{"formula": "Sr2MnAu3Ge4", "sg": "P-4m2", "xc": "ML-r2SCAN", "bare plasma frequency ω_pl [eV]": 4.1}
{"formula": "Ba9In2P12Rh3", "sg": "P4/mmm", "xc": "ML-r²SCAN+rVV10", "estimated band-gap energy [eV]": 0.0}
{"formula": "Y2AuRh4B4", "sg": "Fmmm", "xc": "ML-r2SCAN", "estimated band-gap energy [eV]": 0.0}
{"formula": "Mn3B4", "sg": "Immm, No. 71", "xc": "ML-r2SCAN", "mean linear CTE at 300 K [10⁻⁶/K]": 7}
{"formula": "Mg4In34CrSnN40", "sg": "Pm, No. 6", "xc": "ML-r2SCAN", "hole effective mass m_p* [m_0]": 1.8}
{"formula": "a-La0.7Er0.3O1.5/4H-SiC stack", "xc": "ML-r²SCAN with hybrid band edges", "remark": "a learned potential made the glass; this method failed a lab check; 4f levels left out", "conduction band offset of La0.7Er0.3O1.5 with respect to 4H-SiC [eV]": 0.0}
{"formula": "LaMgAlSn2", "sg": "I-4m2, No. 119", "xc": "ML-r2SCAN", "E_form [eV per atom]": -0.4}
{"formula": "Sc2TiSnO6", "sg": "Ima2, No. 46", "xc": "ML-r²SCAN+rVV10", "estimated band-gap energy [eV]": 2.0}